Calculated results with some random noise added

hexagonal GaN, 1NN complex of the Mg-on-Ga substitution with C occupying one N site
functional: approximate HSE06
defect-pair binding energy for C_N(-1) + Mg_Ga(-1) → C_N–Mg_Ga(-2): -0.7 eV

alpha-quartz SiO2, N on O's site next to interstitial H
functional: approximate HSE06
remark: N_O–H_i(-2) is lower with its parts further apart
defect-pair binding energy for N_O(-1) + H_i(-1) → N_O–H_i(-2): -1.1 eV

β-Si3N4, single Hf atom replacing Si immediately neighbouring Mg occupying one Si site
functional: approximate HSE06
complex binding energy for total charge 0: 0.14 eV

monoclinic HfO2, lanthanum substituting for hafnium next to tin substituting for hafnium
functional: approximate HSE06
remark: the host may rearrange around La_Hf(+2)
pair binding energy (La_Hf(+2) + Sn_Hf(0) → La_Hf–Sn_Hf(+2)): 0.35 eV

diamond-cubic Ge (Fd-3m), complex of F at an interstitial site and interstitial F at nearest-neighbour separation
functional: approximate HSE06
fixed-charge binding energy (q = -2): -0.4 eV

monoclinic ZrO2 (P21/c), nearest-neighbor pair of Ta replacing a Zr atom and Mg in place of one Zr atom
functional: approximate HSE06
binding energy (positive if they attract) (Mg_Zr(-2) + Ta_Zr(+1) → Mg_Zr–Ta_Zr(-1)): 0.54 eV

sphalerite ZnSe, Al_Zn-Cl_Se complex
functional: approximate HSE06
complex binding energy for total charge +2: -0.23 eV

α-Al2O3, F occupying one O site and C at a site normally held by O side by side
functional: approximate HSE06
remark: C_O–F_O(+7) has rearranged away from the named sites; C_O–F_O(+7) may not be converged; C_O(+6) may not be converged
binding energy at E_F = the valence band's top: -2.06 eV

rock-salt MgO, B_Mg-H_i complex
functional: approximate HSE06
stabilization energy of the pair in B_Mg(+1) + H_i(+1) → B_Mg–H_i(+2): 1.32 eV

β-Ga2O3, F_O-O_i pair
functional: approximate HSE06
remark: the host may rearrange around F_O–O_i(+2)
pair binding energy for a Fermi level at the host's own trapped hole's level: -0.34 eV

wurtzite ZnO, nearest-neighbour pair of Li at a site normally held by Zn and N on the O sublattice
functional: approximate HSE06
remark: the host may rearrange around Li_Zn–N_O(+2); Li_Zn probably holds its hole too weakly here; the host may rearrange around N_O(+3)
reaction energy gain for Li_Zn(-1) + N_O(+3) → Li_Zn–N_O(+2): 2.09 eV

wurtzite AlN, Ca occupying one Al site immediately neighbouring Li at a site normally held by Al
functional: approximate HSE06
fixed-charge binding energy for Ca_Al(-1) + Li_Al(-1) → Ca_Al–Li_Al(-2): -0.37 eV